Estimated by a model fitted to DFT

| compound | space group | system | method | result |
|---|---|---|---|---|
| wurtzite GaN | - | 1NN complex of one Si atom in place of a host N atom with a vacant Ga site | estimated HSE06 | binding energy (positive if they attract) (Si_N(-1) + v_Ga(-1) → Si_N–v_Ga(-2)) 2.67 eV |
| rutile SnO2 | P42/mnm | single Co interstitial next to an interstitial Co atom | surrogate HSE06 | energy gain upon Co_i(+1) + Co_i(+2) → Co_i–Co_i(+3) -0.58 eV |